Estimates, from a fitted model

Bi5 Ca5 Ga4 has an ML-estimated Debye θ of 200 K at room temperature.
The accepted ML-estimated Debye temperature Θ_D of RuO1.94S0.06 is 570 K.
Recall that the ML-estimated characteristic Debye temperature of B2 Mn1 S4 is 499 K.
Ba1 Mn2 Pb2 (ML-estimated Debye temperature: 203 K)